Machine-learning estimates, not calculations

Diffusion of the H_Si-V_Si complex in cubic nickel disilicide (space group Fm-3m, #225) (fluorite-type) was studied in ML-predicted DFT-r2SCAN, where its migration barrier equals 1.34 eV.